formula; method; E_c(LiC) - E_c(SnO2) [eV]
LiC(101)/SnO2(101) heterojunction; ML-r2SCAN+rVV10 with HSE06 band edges; 2.07